# Machine-learning estimates for possibly hypothetical materials (not simulated directly)

ML-r2SCAN meta-GGA run on Mg2SiTe4 (Pnma, No. 62), neutral tellurium vacancy defect (Vac_Te), tellurium-rich environment finished: E_form = 1.9 eV
ML-r2SCAN meta-GGA run on CaTi2BaO6 (P21, No. 4), temperature: 300 finished: isotopically pure average lattice thermal conductivity at 300 K (r2SCAN, BTE) = 2.5 W/m-K
ML-r2SCAN meta-GGA run on LiCd8GaAl10S24 (P1, No. 1), (01-1) face finished: E_surf = 0.5 J m⁻²
ML-r²SCAN+rVV10 run on InSiTe3 (0001) grown on Cu3VSe4 (110) (remark: this method failed a lab check) finished: work of interfacial separation = 0.4 J m⁻²
ML-r²SCAN+rVV10 with HSE06 band edges run on R-3m CuFeO2(01-12) on Cmc21 HfGeTe4(010) finished: VBM of CuFeO2 relative to HfGeTe4 = -0.9 eV
ML-r²SCAN+rVV10 run on amorphous P34Sb66 (remark: a learned potential made the glass) finished: energy of formation = 0.2 eV/atom
ML-r2SCAN meta-GGA run on Sc2RhMg (P4/mmm, No. 123) finished: modulus of rigidity = 36 GPa
ML-r²SCAN+U run on AgCoF5 (C2/m, No. 12), evaluated at temperature T = 300 K finished: isotope-pure lattice thermal conductivity (LTC) = 2.5 W/m-K
ML-r²SCAN+rVV10 with HSE06 band edges run on 1L Bi2Se3 supported on Pd (100) (remark: this method failed a lab check) finished: Ec − EF at the interface = -0.5 eV
ML-r²SCAN+rVV10 with HSE06 band edges run on monolayer HfSe2 on Mo(110) (remark: this method failed a lab check) finished: Ec − EF at the interface = 0.2 eV
ML-r2SCAN meta-GGA run on V6As2O (C2/m, No. 12), (310) face finished: Ead of F using r²SCAN = -2.2 eV
ML-r²SCAN+rVV10 run on Sr2La3NdCu2O10 (Cmc21, No. 36) (remark: 4f levels left out) finished: predicted energy gap = 1.2 eV